Machine-learning estimates, not calculations

1. film of cubic LaSe(100) on rutile-type IrO2(110): estimated r²SCAN+rVV10 work of separation (WoS) 3.6 J/m²
2. film of tetragonal Pd4Se(110) on orthorhombic LaGaO3(100): estimated r²SCAN+rVV10 (remark: this method failed a lab check: work of separation) work of separation (WoS) 1.6 J/m²
3. film of 3C-Ag(111) on tetragonal NbPd3(101): estimated r²SCAN+rVV10 work of separation (WoS) 2.8 J/m²
4. film of L12 Ni3Si(110) on tetragonal Ba2SnO4(001): estimated r²SCAN+rVV10 (remark: this method failed a lab check: work of separation) work of separation (WoS) 1.6 J/m²
5. film of face-centered cubic Au(100) on MgCu2-type YPt2(111): estimated r²SCAN+rVV10 work of separation (WoS) 3.3 J/m²
6. film of tetragonal TaO2(100) on tetragonal ZrSiSe(001): estimated r²SCAN+rVV10 work of separation (WoS) 0.3 J/m²
7. CoAl(110) on WO3(001) (monoclinic tungsten trioxide structure): estimated r²SCAN+rVV10 (remark: this method failed a lab check: a work of adhesion's change between two substrates) interfacial cleavage energy 1.3 J/m²
8. Fm-3m SrCl2(110) on Imma BaPbO3(001): estimated r²SCAN+rVV10 work of separation (WoS) 0.7 J/m²
9. film of B2 ThTe(110) on A15 Nb3Au(110): estimated r²SCAN+rVV10 work of separation (WoS) 2.8 J/m²
10. P63/mmc Ru(10-10) on Pnnm CuSe2(101): estimated r²SCAN+rVV10 work of separation (WoS) 3.2 J/m²
11. film of hexagonal NbN(10-10) on hexagonal perovskite Ba5Ta4O15(0001): estimated r²SCAN+rVV10 (remark: this method failed a lab check: work of separation) work of separation (WoS) 0.5 J/m²
12. Pn-3m Cu2O(110) on P4/nmm LaCuOSe(102): estimated r²SCAN+rVV10 work of separation (WoS) 1.5 J/m²
13. film of cubic YZn(100) on olivine-type BeAl2O4(100): estimated r²SCAN+rVV10 (remark: this method failed a lab check: work of separation) work of separation (WoS) 2.2 J/m²
14. Cmcm HfGe2(010) on P-3m1 Co2AlSi2(01-11): estimated r²SCAN+rVV10 work of separation (WoS) 3.1 J/m²
15. P-6m2 TaN(11-20) on P63/mmc RhTe(10-11): estimated r²SCAN+rVV10 work of separation (WoS) 2.8 J/m²
16. film of tetragonal FePt(101) on tetragonal CuGaS2(101): estimated r²SCAN+rVV10 (remark: this method failed a lab check: work of separation) work of separation (WoS) 1.4 J/m²
17. film of tetragonal NbPd3(101) on cubic Mg2Ge(111): estimated r²SCAN+rVV10 (remark: this method failed a lab check: work of separation) work of separation (WoS) 2.5 J/m²
18. film of rhombohedral Y6WO12(11-20) on cubic NaBr(100): estimated r²SCAN+rVV10 work of separation (WoS) 0.7 J/m²
19. film of trigonal TiS2(0001) on rhombohedral RbErO2(0001): estimated r²SCAN+rVV10 work of separation (WoS) 0.5 J/m²
20. film of B2 HoHg(110) on hexagonal Cd(0001): estimated r²SCAN+rVV10 work of separation (WoS) 1.6 J/m²
21. film of CsCl-type VTc(110) on face-centered cubic Th(111): estimated r²SCAN+rVV10 work of separation (WoS) 3.7 J/m²
22. CoAl(110) on Nb2O5(100) (B-type pentoxide structure): estimated r²SCAN+rVV10 (remark: this method failed a lab check: a work of adhesion's change between two substrates) interfacial cleavage energy 1.2 J/m²
23. R-3m As(0001) on P63/mmc Zr2InN(0001): estimated r²SCAN+rVV10 work of separation (WoS) 2.8 J/m²
24. Fm-3m NdN(100) on Fm-3m MgO(100): estimated r²SCAN+rVV10 work of separation (WoS) 0.7 J/m²
25. Fdd2 PdF4(010) on P-31m BaSb2O6(11-20): estimated r²SCAN+rVV10 work of separation (WoS) 1.5 J/m²
26. film of Cu3Au-type NbIr3(110) on fcc Cu(111): estimated r²SCAN+rVV10 work of separation (WoS) 4 J/m²
27. film of tetragonal NiF2(110) on tetragonal AgGaSe2(101): estimated r²SCAN+rVV10 work of separation (WoS) 0.7 J/m²
28. film of monoclinic TaTe2(20-1) on orthorhombic Cu3Ge(001): estimated r²SCAN+rVV10 work of separation (WoS) 0.9 J/m²
29. film of hexagonal Hf(0001) on tetragonal Ir3Si(001): estimated r²SCAN+rVV10 work of separation (WoS) 6.2 J/m²
30. film of hexagonal LiPd(10-10) on tetragonal CdSiAs2(110): estimated r²SCAN+rVV10 (remark: this method failed a lab check: work of separation) work of separation (WoS) 2 J/m²
31. film of NaCl-type PaN(100) on tetragonal TaP(001): estimated r²SCAN+rVV10 work of separation (WoS) 3 J/m²
32. Ce(001) on SiC(11−20) (4H structure): estimated r²SCAN+rVV10 (remark: this method failed its lab check) interfacial cleavage energy 3.2 J/m²